| formula | functional | remark | predicted Tauc gap energy ET [eV] |
|---|---|---|---|
| amorphous Al2O3–Sc2O3 (82 mol% Al2O3, 18 mol% Sc2O3) | ML-r2SCAN with HSE06's shift | a learned potential made the glass; this method failed a lab check | 5.95 |